Machine-learning estimates, not calculations

Compound, Symmetry, Case, Theory, Migration barrier [eV]
ZnTe (zinc telluride), F4̄3m, "interstitial Ti diffusion, zinc-blende, charge state +3", ML-estimated DFT-r2SCAN, 1.41
BeO, P63mc, "C migration by the interstitial mechanism, wurtzite, charge 0", ML-DFT-HSE06, 2.02
Pt (platinum), Fm3̄m, "migration of the Sn_Pt–Va_Pt pair, fcc", ML-predicted DFT-r2SCAN, 1.37
Cu₂O (red copper oxide), Pn3̄m, "interstitial W diffusion, cuprite, charge state +2", estimated DFT-r2SCAN, 1.04
Si (elemental silicon), Fd3̄m, "interstitial Cr diffusion, diamond-cubic, charge state -1", ML-estimated DFT-r2SCAN, 0.84
Ge (germanium), Fd3̄m, "migration of the Ti_Ge–Va_Ge pair, diamond-cubic, charge state 0", ML-estimated DFT-HSE06, 1.46
LiTaO3, R3c, "Y migration by the interstitial mechanism, rhombohedral, charge +3", surrogate DFT-r2SCAN, 2.58
GeO2, P42/mnm, "Fe migration by the vacancy mechanism, rutile, on Ge's site, paired with a vacancy of Ge, charge 0", ML-estimated DFT-HSE06, 3.25